Estimated by a model fitted to DFT

Crystal & Symmetry & System & Method & Remark & Result \\
\hline
wurtzite BeO & - & Fe interstitial next to a single Li interstitial & ML-predicted HSE06 & shallow levels aren't counted & transition level below conduction band (+1/0) 2.1 eV \\
θ-Al2O3 & - & single La atom replacing Al next to the Ag-on-Al substitution & ML-estimated HSE06 & shallow levels aren't counted & 0/-1 transition level relative to the CBM (downward) 5.03 eV \\
monoclinic HfO2 & P21/c & one Be atom in an interstitial position directly beside F occupying one O site & ML-estimated HSE06 & shallow levels aren't counted & CBM-referenced depth of ε(-1/-3) 0.08 eV \\
sinoite (Si2N2O) & - & nearest-neighbour pair of S occupying one O site and S substituting for O & estimated HSE06 & shallow levels aren't counted & charge transition level (+2/+1) below the conduction band minimum 5.77 eV \\